Rough figures, taken from calculations and perturbed at random

According to approximate HSE06, Ag on Zn's site next to N on O's site in zincite (ZnO) (remark: at or just beyond a band edge in HSE06) has a -1/-2 transition level relative to the CBM (downward) of -0.45 eV.